Estimated by a model fitted to DFT

| formula | symmetry | case | method | remark | energy of the -1/-2 transition above the valence band top [eV] |
|---|---|---|---|---|---|
| monoclinic HfO2 | P21/c | nearest-neighbour configuration of the Cd-on-Hf substitution and Ca on the Hf sublattice | ML-predicted HSE06 | shallow levels aren't counted | 1.23 |